## Cu<sub>3</sub>Au(111)/HfS<sub>2</sub> monolayer contact
ML-r²SCAN+rVV10 with HSE06 band edges results
remark: this method failed a lab check
Φ<sub>Bn</sub>: 0.27 eV

## YBiO3 in R3c
ML-r2SCAN meta-GGA results
enthalpy of formation: -2.53 eV/atom

## LaSc(BO<sub>3</sub>)<sub>2</sub> in P-1
ML-r2SCAN meta-GGA results
conduction-band effective mass: 5.5 m₀

## phosphorus in Cmce, Mn as a dilute alloying solute
ML-r²SCAN+rVV10 results
dissolution energy from the elemental solute: 0.64 eV

## magnesium tungstate in P2<sub>1</sub>/c
ML-r²SCAN+U results
conduction-band effective mass: 0.88 m₀

## B3ONSe2 in C2/m, (001) surface, from the bulk band edges
ML-r2SCAN meta-GGA results
VBM depth below vacuum: 5.68 eV

## Ac5Sb4Te in Immm, (010) surface
ML-BEEF-vdW, on RPBE's structures results
adsorption energy ΔE_O calculated with the BEEF-vdW functional: -1.12 eV

## AlN(10-10)–CaSi interface
ML-r2SCAN meta-GGA results
interfacial energy: 1.65 J m⁻²